Output of a DFT surrogate for possibly hypothetical materials:

ML-r2SCAN predicts that Lu3InO6 in P1 has a heat of formation of -3.35 eV atom⁻¹.

ML-HSE06 predicts that an In(SeO3)F(10-2) slab in P21/m (from the bulk band edges) has an ionization potential (IP) of 8.52 eV.

ML-HSE06 + SOC gives the InAs1−xPx (x = 0.875)/Zn0.625Mg0.375Se0.75Te0.25 heterojunction, pseudomorphic on Zn0.5625Cd0.4375Se(001) (remark: this method failed a lab check) a valence-band offset (first layer minus the second layer) of 0.42 eV.

ML-r²SCAN with HSE06's shift predicts that amorphous Al18.3B10.8Sr10.4Si2.1O58.3 (remark: a learned potential made the glass; this method failed a lab check) has a predicted optical band gap (Tauc) of 5.97 eV.